Machine-learning estimates, not calculations

Calculations on a film of Ti2C(100) on FeCo(110) with ML-estimated r2SCAN+rVV10 yield an interfacial work of separation of 3.82 J m⁻².
With ML-estimated r2SCAN+rVV10, we obtain for a film of Cu3Sn(001) on MgAl2Se4(0001) (remark: this method failed a lab check: work of separation) an interfacial work of separation of 0.27 J m⁻².